TiP2S6 (100) on CaBr2 (110) by ML-r2SCAN+rVV10 with HSE06 band edges -> conduction offset (film less substrate) -2.76 eV
yttrium tungsten oxide (Y2W2O7) in R3m, no. 160 by ML-r²SCAN -> hydrostatic bulk modulus 193 GPa
nickel molybdenum oxide (NiMoO3) in P-1, no. 2 by ML-HSE -> refractive index 2.54
gold indium sulfide (AuInS2) in R-3m, no. 166 by ML-r²SCAN -> hole Frohlich coupling 1.04